A fitted model's guesses for known or invented materials (not calculations)

With ML-r2SCAN meta-GGA, we obtain for InLiPb2Se4 in C2/m, no. 12 an εs of 69.